# Machine-learning estimates for known or invented materials

We ran ML-r2SCAN meta-GGA on GaTiNi$_{2}$ in P4/mmm, #123 and found that its Im ε$_{inter}$ at ħω = 0.75 eV is 30. We ran ML-r2SCAN+rVV10 on BaLa$_{4}$S$_{5}$ in C2/m, #12 and found that its Im ε$_{inter}$ at ħω = 0.75 eV is 11. When La$_{2}$Ga$_{6}$Al in P$\bar{3}$m1, #164 is calculated with ML-r2SCAN meta-GGA, the Im ε$_{inter}$ at ħω = 0.75 eV is 60. When La$_{5}$Ga in C2/m, #12 is calculated with ML-r2SCAN meta-GGA, the Im ε$_{inter}$ at ħω = 0.75 eV is 72. When Tm$_{2}$SiNi$_{3}$BRu$_{3}$ in P2/m, #10 is calculated with ML-r2SCAN meta-GGA, the Im ε$_{inter}$ at ħω = 0.75 eV is 41. When ZnGa$_{6}$Si$_{2}$Ag$_{7}$ in I4mm, #107 is calculated with ML-r2SCAN meta-GGA, the Im ε$_{inter}$ at ħω = 0.75 eV is 82. We ran ML-r2SCAN meta-GGA on La$_{2}$PdSi in Amm2, #38 and found that its Im ε$_{inter}$ at ħω = 0.75 eV is 40. When BaSrIr$_{2}$Al$_{4}$ in Amm2, #38 is calculated with ML-r2SCAN meta-GGA, the Im ε$_{inter}$ at ħω = 0.75 eV is 37. We ran ML-r2SCAN meta-GGA on Hf$_{4}$SiAs in P4/mcc, #124 and found that its Im ε$_{inter}$ at ħω = 0.75 eV is 31. We ran ML-r2SCAN meta-GGA on UCoSi$_{3}$ in I4mm, #107 and found that its Im ε$_{inter}$ at ħω = 0.75 eV is 38. When Sc$_{3}$Ag$_{2}$In in P4/mmm, #123 is calculated with ML-r2SCAN meta-GGA, the Im ε$_{inter}$ at ħω = 0.75 eV is 25. When Sr$_{2}$AlIn$_{2}$Ag$_{9}$Ge$_{4}$Au$_{4}$ in P$\bar{6}$m2, #187 is calculated with ML-r2SCAN meta-GGA, the Im ε$_{inter}$ at ħω = 0.75 eV is 56.